Mo₂Mn₆C₃ in #12; ML-r2SCAN meta-GGA; bare plasma frequency ωpl 2.04 eV
ZnP₂ (zinc diphosphide) in #33; ML-r2SCAN meta-GGA; hole mass 0.60 mₑ
a-Hf₂₉.₂Sc₆.₃Si₃.₉O₃₀.₃N₃₀.₃; ML-r2SCAN+rVV10 (remark: a learned potential made the glass); formation energy per atom (E_form) -2.64 eV per atom
crystalline Mo₃HfN₄/Al₂O₃; ML-r2SCAN meta-GGA (remark: a learned potential made the glass; this method failed a lab check); eWF 3.45 eV
Pr₂Ir₃Ge₅ in #72; ML-r2SCAN meta-GGA; resistivity ρ at 300 K 96 uOhm cm
Sr₃Mg₄Mn₃Pt₂O₁₇ in #2; ML-r2SCAN+U and HSE06; electronic dielectric constant 4.57
LaHSiO₃ in #190; ML-r2SCAN meta-GGA; average electron effective mass 4.9 mₑ
1L SnO supported on W(110); ML-r2SCAN+rVV10; unrelaxed W_sep 1.87 J/m2
K₃La₂Au₇O₁₄ in #63; ML-r2SCAN meta-GGA; electronic dielectric constant 5.01
CoSi5GePt2 in Pbam; ML-r2SCAN meta-GGA; elastic shear modulus 78 GPa
SrMg₆Cu₆ in #71; ML-r2SCAN meta-GGA; bare plasma frequency ωpl 5.22 eV
GaB₂ in #191; ML-r2SCAN meta-GGA; resistivity ρ at 300 K 4.7 uOhm cm
Y₈Sn₅Bi in #82; ML-PBEsol with spin–orbit coupling; resistivity ρ at 300 K 150 uOhm cm
PtFeAs in #51, single Fe ↔ Pt site swap, charge: 0; ML-r2SCAN meta-GGA; energy cost of swapping two nearby atoms 0.52 eV
crystalline Hf₃AlN₄/ZrO₂, with 4.5 O/nm² at the interface; ML-r2SCAN meta-GGA (remark: a learned potential made the glass; this method failed a lab check); eWF 3.67 eV
TeO₂ (tellurium(IV) oxide) in #19, N at the Te position; ML-r2SCAN with HSE06 band edges (remark: further charges may be stable); acceptor ionization energy (-/0) 1.33 eV
Hf₀.₆Zn₀.₄O₀.₉₇N₀.₄₂ on a SiGe substrate; ML-r2SCAN with hybrid band edges (remark: a learned potential made the glass; this method failed a lab check); electron tunneling barrier 1.19 eV
amorphous Si49Mg36Y11B4 oxide; ML-r2SCAN meta-GGA (remark: a learned potential made the glass); static relative permittivity εr 7.6
W6MoSi14N28 in R3; ML-r2SCAN+rVV10 (remark: without LO-TO splitting); ω_max(Γ) 1022 cm-1
monolayer WSSe (S side down) on Al(100); ML-r2SCAN+rVV10 with HSE06 band edges (remark: this method failed a lab check); φBn 0.51 eV
IrSn₂/AlGaN₂(0001) contact; ML-r2SCAN meta-GGA; interface energy E_int 1.76 J/m2
amorphous B49Si29Pb22 oxide; ML-r2SCAN+rVV10 (remark: a learned potential made the glass); Young's modulus (Y) 37.7 GPa
CdZnSeTe in #160, (112̄0)-oriented surface; an ML model of the study of adsorption in HSE06 (starting from r2SCAN's structures); hybrid-DFT (HSE06) adsorption energy for *H 1.39 eV
Ba₃Al₆SiO₁₄ in #2, Ba self-interstitial, optimal growth conditions for forming the defect; ML-r2SCAN with HSE06 band edges (remark: further charges may be stable); defect formation energy with EF halfway between the VBM and CBM 0.56 eV